Zn3GeF8 (Cm), (010) surface, from the bulk band edges
functional: ML-HSE06
valence band maximum below the vacuum level: 8.13 eV